Estimates from a network trained on simulations for real and hypothetical materials.

crystal, space group, functional, remark, highest optical phonon frequency at Γ [cm⁻¹]
orthorhombic KBa21Ra7S34, "Cmmm, #65", ML-r2SCAN+rVV10, without LO-TO splitting, 346
monoclinic ZrAs2, "C2/m, #12", ML-r²SCAN, without LO-TO splitting, 259
hexagonal Ba3YPd2O9, "P6_3/mmc, #194", ML-r²SCAN, without LO-TO splitting, 718
orthorhombic Ra2Ga2Se5, "Pbca, #61", ML-r2SCAN+rVV10, without LO-TO splitting, 289
trigonal BaZrSb2O6, "P-3m1, #164", ML-r²SCAN, without LO-TO splitting, 794
tetragonal CsRbPbCl4, "I4mm, #107", ML-r2SCAN+rVV10, without LO-TO splitting, 200
trigonal SrNb2O6, "P-31m, #162", ML-PBEsol+U, without LO-TO splitting, 730
hexagonal Si5H16C5O6, "P6_3/m, #176", ML-r²SCAN, without LO-TO splitting, 3267
cubic Ac2Ce2O7, "Fd-3m, #227", ML-r2SCAN+rVV10, without LO-TO splitting, 616
tetragonal Sr4P2O, "I4/mmm, #139", ML-GGA-PBEsol, without LO-TO splitting, 376
rhombohedral Sr4SiAt3F9, "R-3m, #166", ML-r2SCAN+rVV10, without LO-TO splitting, 716
Y2ZrInCuS7, Cc, ML-r²SCAN, without LO-TO splitting, 359
Cs2NaAs3O9, P1, ML-r²SCAN, without LO-TO splitting, 944
cubic AgAlCo4S8, "F-43m, #216", ML-r²SCAN, without LO-TO splitting, 453
monoclinic WSiO5, "C2/c, #15", ML-HSE, without LO-TO splitting, 1134
Ca3Ge3PdF2, I41md, ML-r²SCAN, without LO-TO splitting, 323
orthorhombic AuGeTe, "Pca2_1, #29", ML-r²SCAN, without LO-TO splitting, 179
rhombohedral MgIr4O8, "R-3m, #166", ML-r²SCAN, without LO-TO splitting, 660
orthorhombic CH4N3K, "Pna2_1, #33", ML-r2SCAN+rVV10, without LO-TO splitting, 3579
orthorhombic RbCrP2S7, "P222_1, #17", ML-r²SCAN, without LO-TO splitting, 626
Cs4K6Te5Pb5O30, C2/c, ML-r2SCAN+U, without LO-TO splitting, 738
monoclinic Ag2Mg2AsO6, "C2/m, #12", ML-r²SCAN, without LO-TO splitting, 670
Zn3SnTe2F6, I-4, ML-r²SCAN, without LO-TO splitting, 483
monoclinic CsAg3O8, "C2, #5", ML-r²SCAN, without LO-TO splitting, 1066
monoclinic CeSeCl, "P2_1/c, #14", ML-r²SCAN, without LO-TO splitting, 225
rhombohedral Ba2Mg2(CN2)N2, "R-3m, #166", ML-HSE, without LO-TO splitting, 2123
triclinic BaTiV2O8, "P1, #1", ML-r²SCAN, without LO-TO splitting, 984
Cs9Ba2P3Pt2Se18, P1, ML-r²SCAN, without LO-TO splitting, 441
monoclinic MnWO6, "P2_1/c, #14", ML-r²SCAN, without LO-TO splitting, 1031
HgZn2O3, Imm2, ML-r²SCAN, without LO-TO splitting, 518
monoclinic Ga3Se3S, "P2/m, #10", ML-r2SCAN+rVV10, without LO-TO splitting, 369
rhombohedral CaAgTiNbO6, "R3, #146", ML-r²SCAN, without LO-TO splitting, 849